Estimates from a network trained on simulations for known or invented materials.

Au4Pd10Sn4Zr (C2/m, monoclinic) / ML-r2SCAN / energy of formation -0.4 eV/atom